# Values estimated by a neural network for real and hypothetical materials

Calculations on cubic Ar (110) deposited on trigonal Pr₂O₂Se (0001) with ML-r²SCAN+rVV10 with HSE06 band edges (remark: 4f levels left out) yield a valence band offset (film relative to the substrate) of -6.32 eV.
Calculations on P63/mmc SrCuAs(0001) on Pnma SrZnO2(100), fit 2 with ML-r²SCAN+rVV10 with HSE06 band edges yield a valence band offset (film relative to the substrate) of 3.13 eV.
With ML-r²SCAN+rVV10 with HSE06 band edges, we obtain for tetragonal FeF₂ (110) deposited on X₁-La₂SiO₅ (100) a valence band offset (film relative to the substrate) of 1.96 eV.
With ML-r²SCAN+rVV10 with HSE06 band edges, we obtain for cubic CsAu (110) deposited on tetragonal K₂HgO₂ (001) a valence band offset (film relative to the substrate) of 1.72 eV.
With ML-r²SCAN+rVV10 with HSE06 band edges, we obtain for cubic SnF₃ (111) deposited on trigonal Pr₂O₃ (0001) (remark: 4f levels left out) a valence band offset (film relative to the substrate) of -0.29 eV.
With ML-r²SCAN+rVV10 with HSE06 band edges, we obtain for orthorhombic ScAlO₃ (001) deposited on trigonal CaMg₂Bi₂ (011̄1), fit 2 a valence band offset (film relative to the substrate) of -4.62 eV.
Calculations on trigonal HfS₂ (0001) deposited on cubic In₂O₃ (100) with ML-r²SCAN+rVV10 with HSE06 band edges yield a valence band offset (film relative to the substrate) of 1.32 eV.
With ML-r²SCAN+rVV10 with HSE06 band edges, we obtain for Fm-3m SrF2(111) on P-3m1 HfSe2(0001) a valence band offset (film relative to the substrate) of -3.46 eV.
With ML-r²SCAN+rVV10 with HSE06 band edges, we obtain for Fm-3m RbF(100) on I41/amd TiO2(112) a valence band offset (film relative to the substrate) of 0.75 eV.
With ML-r²SCAN+rVV10 with HSE06 band edges, we obtain for orthorhombic InGaN₂ (100) [wurtzite (11-20)] deposited on monoclinic Y₂Si₂O₇ (110) a valence band offset (film relative to the substrate) of 2.27 eV.
Calculations on hexagonal MgTe (101̄0) deposited on cubic BAs (110) with ML-r²SCAN+rVV10 with HSE06 band edges yield a valence band offset (film relative to the substrate) of -1.02 eV.
Calculations on orthorhombic Ag₂SiO₃ (001) deposited on monoclinic Ga₂Se₃ (010) with ML-r²SCAN+rVV10 with HSE06 band edges yield a valence band offset (film relative to the substrate) of -0.64 eV.
With ML-r²SCAN+rVV10 with HSE06 band edges, we obtain for Fm-3m LiBr(110) on Fm-3m HfO2(111) a valence band offset (film relative to the substrate) of 0.77 eV.
With ML-r²SCAN+rVV10 with HSE06 band edges, we obtain for tetragonal BaWO₄ (001) deposited on tetragonal ZnSnAs₂ (100) a valence band offset (film relative to the substrate) of -4.08 eV.
With ML-r²SCAN+rVV10 with HSE06 band edges, we obtain for β-Ba₂TiO₄ (101̄) deposited on orthorhombic ScAlN₂ (010) [wurtzite (10-10)], fit 2 a valence band offset (film relative to the substrate) of -2.23 eV.
Calculations on tetragonal BiOBr (001) deposited on tetragonal SnO₂ (110) with ML-r²SCAN+rVV10 with HSE06 band edges yield a valence band offset (film relative to the substrate) of 0.86 eV.